{"compound": "AlBa5N5", "space_group": "Cc, no. 9", "system": "V_Ba^0, Ba-rich", "method": "ML-r²SCAN+rVV10", "formation energy [eV]": 2.88}
{"compound": "Cmcm ScSi(111) on Pnma Rb2ZnCl4(001)", "method": "ML-r²SCAN+rVV10 with HSE06 band edges", "remark": "this method failed a lab check", "n-type Schottky barrier height [eV]": 1.26}
{"compound": "interface between TaNi2 and Ga2AsP (110)", "method": "ML-r²SCAN with HSE06 band edges", "remark": "this method failed a lab check", "n-type Schottky barrier height [eV]": 1.00}
{"compound": "non-crystalline silicon lanthanum yttrium oxide (La/(Si+La+Y) = 0.41, Y/(Si+La+Y) = 0.16)", "method": "ML-DFT-r2SCAN", "remark": "a learned potential made the glass", "formation energy [eV per atom]": -3.44}
{"compound": "AuCo5In6 (0001) surface", "space_group": "P-3m1, no. 164", "method": "ML-RPBE", "E_ads(H) from RPBE [eV]": -0.02}
{"compound": "Zn0.5Hg0.5S/Hg0.125Zn0.875S0.25Se0.75 heterojunction on GaAs(110)", "method": "ML-HSE06 with spin–orbit coupling", "remark": "this method failed a lab check", "CBO (Hg0.125Zn0.875S0.25Se0.75 − Hg0.5Zn0.5S) [eV]": 0.68}
{"compound": "Ca4GeP4", "space_group": "P-43n, no. 218", "method": "ML-DD-RSH-CAM with spin-orbit coupling", "predicted band gap [eV]": 1.72}
{"compound": "In0.1875Al0.125Ga0.6875As0.9375P0.0625/Al0.625In0.375P heterojunction on ZnSe(001)", "method": "ML-HSE06 with spin–orbit coupling", "remark": "this method failed a lab check", "CBO (In0.375Al0.625P − In0.1875Al0.125Ga0.6875As0.9375P0.0625) [eV]": 0.08}
{"compound": "Li16O48RuSn15", "space_group": "R3, no. 146", "method": "ML-r²SCANh", "predicted band gap [eV]": 1.62}
{"compound": "largely disordered Tl/HfO2 gate stack, interfacial oxygen 2 nm⁻²", "method": "ML-DFT-r2SCAN", "remark": "a learned potential made the glass; this method failed a lab check", "effective workfunction Φ_eff [eV]": 4.65}
{"compound": "amorphous Ge17Sb20Te63", "method": "ML-DFT-r2SCAN", "remark": "a learned potential made the glass", "total dielectric constant (electronic + ionic)": 38.8}
{"compound": "FeSe", "space_group": "Fm-3m", "method": "ML-r²SCAN and HSE06", "ε_s": 28.9}
{"compound": "Cr2Ir2N", "space_group": "P6_3/mmc, no. 194", "method": "ML-DFT-r2SCAN", "bulk modulus B [GPa]": 288}
{"compound": "non-crystalline Si-B-Al (17 at.% B and 5 at.% Al, balance Si)", "method": "ML-DFT-r2SCAN", "remark": "a learned potential made the glass", "formation energy [eV per atom]": 0.25}
{"compound": "GaMo6S8", "space_group": "R-3, no. 148", "method": "ML-DFT-r2SCAN", "predicted band gap [eV]": 0.00}
{"compound": "OsY2Zr (110) surface", "space_group": "Cc, no. 9", "method": "ML-DFT-r2SCAN", "E_vac − E_F [eV]": 2.93}
{"compound": "LaN3V", "space_group": "P2_1/c, no. 14", "method": "ML-DFT-r2SCAN", "formation energy [eV per atom]": -1.20}
{"compound": "C14H10FNOS (010) surface", "space_group": "P-1, no. 2", "system": "from the bulk band edges", "method": "ML-r²SCAN+rVV10", "IP [eV]": 5.31}
{"compound": "Sb2Te (0001) (P-3m1) deposited on Tm (0001) (P6_3/mmc)", "method": "ML-r²SCAN+rVV10", "remark": "this method failed a lab check", "separation work [J m⁻²]": 2.24}
{"compound": "Al2Zn3SnS7", "space_group": "Pm-3n", "method": "ML-r²SCAN+rVV10", "predicted band gap [eV]": 2.26}
{"compound": "RbInCoBr6", "space_group": "P-1", "method": "ML-DFT-HSE06", "predicted band gap [eV]": 3.58}
{"compound": "Ga2O2S2Zn", "space_group": "Pmc2_1, no. 26", "method": "ML-DFT-HSE06", "electronic contribution to the dielectric constant": 4.33}
{"compound": "TlSe (110) (I4/mcm) deposited on CuInS2 (110) (I-42d)", "method": "ML-r²SCAN+rVV10", "remark": "this method failed a lab check", "separation work [J m⁻²]": 0.48}
{"compound": "ZnAgTe2", "space_group": "P-3m1", "system": "(10-10) surface", "method": "ML-RPBE", "E_ads(H) from RPBE [eV]": 0.31}